{"compound": "Al1 As1 S1 Zn1 (21-31)", "space_group": "R3m, no. 160", "method": "ML-r2SCAN+rVV10", "specific surface energy [J m-2]": 1.0}
{"compound": "lead platinum chloride Pb2PtCl6", "space_group": "P21/c, no. 14", "system": "Pt vacancy (V_Pt) diffusion, ion charge: 1, path: the easiest", "method": "ML-r2SCAN+rVV10 on a learned potential's paths", "Em [eV]": 1.9}
{"compound": "thallium rhodium neptunium sulfide Tl2Rh2NpS6", "space_group": "C2/m, no. 12", "system": "Np_Tl + Tl_Np antisite pair, charge: 0", "method": "ML-DFT-r2SCAN", "E_f (close antisite pair) [eV]": 1.5}
{"compound": "I4/mmm In(001)/P63/mmc InSe(0001) Schottky contact", "method": "ML-r2SCAN+rVV10 with HSE06 band edges", "remark": "this method failed a lab check", "n-type barrier height [eV]": -0.3}
{"compound": "Tc3Tl in contact with HfO2", "method": "ML-DFT-r2SCAN", "remark": "a learned potential made the glass", "unrelaxed work of separation [J m-2]": 0.7}
{"compound": "Gd5 Pt3 Sb1 Tm1", "space_group": "Pm-3m, no. 221", "method": "ML-DFT-r2SCAN", "remark": "4f levels left out", "predicted bandgap energy [eV]": 0.0}
{"compound": "silver tungsten oxide Ag4WO5", "space_group": "P-1, no. 2", "method": "ML-DFT-r2SCAN", "electron effective mass [m_e]": 0.8}
{"compound": "In0.75Ga0.25As/Al0.625Ga0.375As0.5Sb0.5 on InP(001)", "method": "ML-HSE06 + SOC", "remark": "this method failed a lab check", "conduction band offset ΔEc (positive if lower in In0.75Ga0.25As) [eV]": 1.2}